ordered Ti$_{0.5}$Hf$_{0.5}$Si (11$\bar{2}$2) [P$\bar{6}$m2]
functional: ML-r2SCAN
r2SCAN-calculated hydrogen adsorption energy ΔE_H: -0.40 eV

ZrCuAl$_2$ (111) [P4/nmm]
functional: ML-RPBE
E$_{ads}$(O) from RPBE: -1.87 eV

delta-dinickel silicide (010)
functional: ML-r2SCAN
r2SCAN-calculated fluorine adsorption energy ΔE_F: -1.04 eV

WRh$_5$Pt$_2$ (111) [I4/mmm]
functional: ML-r2SCAN
r2SCAN-calculated hydrogen adsorption energy ΔE_H: -0.77 eV

RbHf$_3$NbN$_5$ (01$\bar{1}$5) [R3m]
functional: ML-r2SCAN
r2SCAN-calculated hydrogen adsorption energy ΔE_H: -0.83 eV

Bi$_4$Ta$_2$O$_{11}$ (021) [P2$_1$/c]
functional: ML-r2SCAN
r2SCAN-calculated adsorption energy E$_{ads}$ for CO: -0.45 eV

SrPdAs$_2$Ge (213) [I4mm]
functional: ML-RPBE
*OH adsorption energy ΔE from RPBE: -0.65 eV

TaMg$_3$ (100) [Pm$\bar{3}$m]
functional: ML-r2SCAN
r2SCAN-calculated hydrogen adsorption energy ΔE_H: -0.73 eV

Ca$_2$TeO$_5$ (001) [C2/c]
functional: an ML model of the study of adsorption in HSE06 (starting from r2SCAN's structures)
E$_{ads}$ of CO (HSE06): -0.65 eV

V$_4$C$_3$N (01$\bar{1}$8) [R$\bar{3}$m]
functional: an ML model of the study of adsorption in HSE06+D4 (starting from r2SCAN's structures)
ΔE$_{ads}$ of H (HSE06-D4): -0.26 eV

Fe4Pd5Pt [P4/mmm], (100) surface
functional: ML-r2SCAN
r2SCAN-calculated oxygen adsorption energy ΔE_O: -0.34 eV

Zr$_3$Fe$_2$B$_3$ (010) [Cmcm]
functional: ML-RPBE
E$_{ads}$(H) from RPBE: -0.76 eV

YZrSb (001) [I4/mmm]
functional: ML-BEEF-vdW, on RPBE's structures
E$_{ads}$ of CO (BEEF-vdW): -0.90 eV

ordered Hf$_2$Ge$_{0.5}$Si$_{0.5}$ (321) [I422]
functional: ML-RPBE
*CO adsorption energy ΔE from RPBE: -2.48 eV

Mg$_9$Cu$_7$Sn$_8$ (110) [F$\bar{4}$3m]
functional: ML-RPBE
E$_{ads}$(H) from RPBE: -0.19 eV

Zn3Ge2 [R-3m], (01-15) surface
functional: ML-RPBE
E$_{ads}$(N) from RPBE: 0.86 eV